SrTiO3/K0.5Na0.5NbO3 heterostructure (substrate: LSAT(001)) / an ML model of a dielectric-dependent hybrid+SOC (remark: this method failed a lab check) / electron barrier from the first layer into the second -0.61 eV
BeInAlS4 in Imma / ML-r2SCAN+rVV10 / bulk modulus 92 GPa
CsAs4F13 in I-4 / ML-HSE06 / predicted band gap 6.90 eV
antimony (Sb) in R-3m, dilute solid solution of molybdenum / ML-r2SCAN+rVV10 / heat of solution from its element 2.26 eV
SrY2Te4 in R-3m / ML-GW (G₀W₀@HSE06) / predicted band gap 2.40 eV
SiSeS in P21/c, zinc-on-silicon substitution (Zn_Si) / an ML model of the study of a defect (r2SCAN+rVV10, against HSE06's band edges, with one trapped carrier's self-interaction removed) (remark: further charges may be stable) / defect's formation energy in mid-gap, under the growth that favours it 1.51 eV
Cu2Ni5PtAu in C2/m, (110) surface / ML-r²SCAN / surface energy 1.85 J/m²
Cs2LiTlF6 in Fm-3m / ML-r2SCAN+U and HSE06 / static dielectric constant 9.4
Rb3BeI5 in Pnma / ML-r2SCAN+rVV10 / electron effective mass 0.47 electron masses
ML SnO/NbC(100) / ML-r2SCAN+rVV10 / unrelaxed work of separation 0.66 J/m²
LiCd2AlS4 in P-1 / ML-r²SCAN / mean lattice thermal conductivity with one isotope of each element at 300 K by the Boltzmann equation in r2SCAN 5.0 W/(m K)
Al12InGaSb6Te12 in Imm2 / ML-r²SCAN / hole mass 0.77 m_e
R3m MoS2(0001) on I4/mmm HfH2(101) / ML-r2SCAN+rVV10 (remark: this method failed a lab check) / work of separation 0.90 J/m²
Si0.66As0.24Sb0.1 glass / ML-r2SCAN+rVV10 (remark: a learned potential made the glass) / density 3.86 g/cm³
Immm LiC(011) on R-3m CuCrO2(1-102) / ML-r2SCAN+rVV10 with HSE06 band edges / valence offset (film less substrate) -1.77 eV
In7GaAs8 in P21212 / ML-r2SCAN+rVV10 / formation energy -0.34 eV per atom